Properties predicted by machine learning for possibly hypothetical materials (not simulated directly)

- junction between GaP and In0.125Al0.0625Ga0.8125As0.1875P0.8125, pseudomorphic on InP(001): ML-HSE06 + SOC (remark: this method failed a lab check) conduction band lineup (In0.125Al0.0625Ga0.8125As0.1875P0.8125 measured from GaP) 0.17 eV
- junction between Zn0.125Mg0.875S0.6875Se0.3125 and GaAs, pseudomorphic on GaAs(110): ML-HSE06 + SOC (remark: this method failed a lab check) conduction band lineup (GaAs measured from Zn0.125Mg0.875S0.6875Se0.3125) -0.39 eV